| Formula | Symmetry | Theory | Remark | Result |
|---|---|---|---|---|
| amorphous Si39Ta39Co22 | - | ML-r2SCAN | a learned potential made the glass; the modulus is about 15% above a fully relaxed glass's | Young modulus 203 GPa |
| GdPtSbO6 | P312 | ML-r2SCAN, quasi-harmonic to first order | - | direction-averaged linear expansion coefficient α$_L$(300 K) computed with the r2SCAN functional 4.0 ppm/°C |